Machine-learning estimates, not calculations

[estimated r²SCAN+rVV10] Sc(0001) on Mo2N(101) (anti-anatase structure) (remark: this method has passed no lab check, and failed one on pairs that react): ideal work of separation (W_sep) = 4.4 J m⁻²
[estimated r²SCAN+rVV10] P-421c Pd4S(001) on Fm-3m ZrB12(100): separation work = 4.2 J m⁻²
[estimated r²SCAN+rVV10] Pt2Si(101) (I4/mmm) covered by MnIr(101) (P4/mmm): separation work = 3.3 J m⁻²
[estimated r²SCAN+rVV10] Th2N2Te(103) (I4/mmm) covered by ZrRu(110) (Pm-3m) (remark: this method failed a lab check: work of separation): separation work = 2.1 J m⁻²